Machine-learning estimates, not calculations

ML-predicted r²SCAN+rVV10 gives the LaZn5(0001) [P6/mmm]/InSe(0001) [R3m] interface (remark: this method failed a lab check: work of separation) an ideal work of separation of 0.54 J/m².

ML-predicted r²SCAN+rVV10 gives the Ni3Sn4(20-1) [C2/m]/YGe3(010) [Cmcm] interface an ideal work of separation of 2.41 J/m².

ML-predicted r²SCAN+rVV10 gives the Mo3Ge(100) [Pm-3n]/Re(0001) [P6_3/mmc] interface an ideal work of separation of 4.61 J/m².

ML-predicted r²SCAN+rVV10 gives P-62m Pd2Ge(11-21) on Cmcm Zr3AlN(001) an ideal work of separation of 3.32 J/m².

ML-predicted r²SCAN+rVV10 gives the TaO2(101) [P4_2/mnm]/KPrS2(10-14) [R-3m] interface (remark: this method failed a lab check: work of separation) an ideal work of separation of 0.64 J/m².

ML-predicted r²SCAN+rVV10 predicts that the PdGe(101) [Pnma]/TaMoN(001) [P4/nmm] interface has an ideal work of separation of 1.59 J/m².

ML-predicted r²SCAN+rVV10 gives the KErS2(10-14) [R-3m]/AlP(110) [F-43m] interface an ideal work of separation of 0.7 J/m².

ML-predicted r²SCAN+rVV10 gives the MnBi(10-10) [P6_3/mmc]/Rb2PbCl6(110) [Fm-3m] interface (remark: this method failed a lab check: work of separation) an ideal work of separation of 1.15 J/m².

ML-predicted r²SCAN+rVV10 gives the HoHg(111) [Pm-3m]/MgAl2Se4(0001) [R-3m] interface (remark: this method failed a lab check: work of separation) an ideal work of separation of 0.94 J/m².

ML-predicted r²SCAN+rVV10 predicts that Cmcm YGe3(010) on P63/mmc Ta4AlC3(0001) has an ideal work of separation of 4.44 J/m².

ML-predicted r²SCAN+rVV10 gives the Ti3Ge(110) [I-4]/PtCoO2(0001) [R-3m] interface an ideal work of separation of 6.41 J/m².

ML-predicted r²SCAN+rVV10 gives the Hf(0001) [P6_3/mmc]/AlN(0001)A [P6_3mc] interface (remark: this method failed a lab check: work of separation) an ideal work of separation of 3.62 J/m².